Machine-learning estimates, not calculations

rhombohedral LaAlO3, hafnium replacing a lanthanum atom next to a cobalt interstitial / ML-estimated HSE06 (remark: shallow levels aren't counted) / +2/+1 transition level relative to the CBM (downward) 1.13 eV
sinoite (Si2N2O), substitutional Sn on the Si sublattice beside a P_N substitution / estimated HSE06 (remark: shallow levels aren't counted) / transition level below conduction band (0/-2) 1.86 eV
hexagonal La2O3, Cd on La's site next to interstitial F / ML-HSE06 (remark: shallow levels aren't counted) / 0/-1 thermodynamic level below the CBM 4.17 eV
CaF2 (Fm-3m), nearest-neighbour configuration of the Ta_Ca substitutional defect and Cl at an interstitial site / ML-predicted HSE06 (remark: shallow levels aren't counted) / energy of the 0/-1 transition below the conduction band bottom 1.15 eV
bixbyite In2O3 (Ia-3), Be on In's site next to interstitial Na / surrogate HSE06 (remark: shallow levels aren't counted) / transition level below conduction band (+1/0) 1.83 eV
α-Al2O3, nearest-neighbour pair of Si occupying one Al site and substitutional Nb on the Al site / ML-HSE06 (remark: shallow levels aren't counted) / +3/+2 thermodynamic level below the CBM 4.79 eV
monoclinic HfO2, one C atom in an interstitial position and F at an interstitial site on neighbouring sites / ML-estimated HSE06 (remark: shallow levels aren't counted) / E_C − ε(+1/0) 2.44 eV
α-GaN, P at a N site next to a C atom at an interstitial site / surrogate HSE06 (remark: shallow levels aren't counted) / CBM-referenced depth of ε(+4/+3) 3.12 eV